Surrogate-model predictions

film of Pd3Sn(111) on TiSi2(010) [Fddd] / estimated r2SCAN+rVV10 / interfacial work of separation: 3.15 J/m²
Cmcm ZrSi2(010) on Pm-3m YPd3(100) / estimated r2SCAN+rVV10 / interfacial work of separation: 4.3 J/m²
film of GdAlO3(001) on LiBr(110) / estimated r2SCAN+rVV10 / interfacial work of separation: 1.3 J/m²
film of TaIr3(100) on ZrSe3(001) / estimated r2SCAN+rVV10 (remark: this method failed a lab check: work of separation) / interfacial work of separation: 2.23 J/m²
Pnnm PtGe2(101) on Fm-3m NiSi2(110) / estimated r2SCAN+rVV10 / interfacial work of separation: 1.96 J/m²
P63/mcm Zr5Ge3(10-10) on I-42d MgSiAs2(110) / estimated r2SCAN+rVV10 (remark: this method failed a lab check: work of separation) / interfacial work of separation: 2.46 J/m²
film of TiO(201) on cubic GeTe(110) / estimated r2SCAN+rVV10 (remark: this method failed a lab check: work of separation) / interfacial work of separation: 1.7 J/m²
film of V3S(100) on BaHBr(001) / estimated r2SCAN+rVV10 (remark: this method failed a lab check: work of separation) / interfacial work of separation: 0.94 J/m²
film of Ta(110) on LaRu2(110) / estimated r2SCAN+rVV10 / interfacial work of separation: 4.5 J/m²
film of AuSn4(010) on Ni2Si(101) / estimated r2SCAN+rVV10 / interfacial work of separation: 2.06 J/m²
film of W5Si3(101) on CdP2(010) / estimated r2SCAN+rVV10 (remark: this method failed a lab check: work of separation) / interfacial work of separation: 1.8 J/m²
film of YZn(110) on InSe(0001) [P-6m2] / estimated r2SCAN+rVV10 (remark: this method failed a lab check: work of separation) / interfacial work of separation: 1.24 J/m²
film of Hf(10-10) on AuSn4(010) / estimated r2SCAN+rVV10 / interfacial work of separation: 2.73 J/m²
film of CoSi2(110) on Sr2GeSe4(010) / estimated r2SCAN+rVV10 (remark: this method failed a lab check: work of separation) / interfacial work of separation: 0.96 J/m²
film of TaB(111) on TaTe2(20-1) / estimated r2SCAN+rVV10 / interfacial work of separation: 1.2 J/m²
film of InBi(102) on cubic C(110) / estimated r2SCAN+rVV10 (remark: this method failed a lab check: work of separation) / interfacial work of separation: 1.56 J/m²
film of Rb2ZnCl4(001) on CdUO4(010) / estimated r2SCAN+rVV10 / interfacial work of separation: 0.32 J/m²
film of Hf3AlN(021) on CrB(010) / estimated r2SCAN+rVV10 / interfacial work of separation: 5.28 J/m²
P4mm PbTiO3(210) on Pa-3 RuSe2(100) / estimated r2SCAN+rVV10 / interfacial work of separation: 1.04 J/m²
Pm-3m CoAl(110) on R-3c LaCuO3(11-20) / estimated r2SCAN+rVV10 / interfacial work of separation: 3.8 J/m²
P6422 TaSi2(10-10) on Fd-3m LaRh2(110) / estimated r2SCAN+rVV10 / interfacial work of separation: 4.37 J/m²
film of RuO2(110) on ZrB12(111) / estimated r2SCAN+rVV10 / interfacial work of separation: 3.01 J/m²
film of Be(0001) on BaZnF4(110) / estimated r2SCAN+rVV10 (remark: this method failed a lab check: work of separation) / interfacial work of separation: 0.78 J/m²
film of MoGe2(001) on CaBr2(100) / estimated r2SCAN+rVV10 (remark: this method failed a lab check: work of separation) / interfacial work of separation: 0.47 J/m²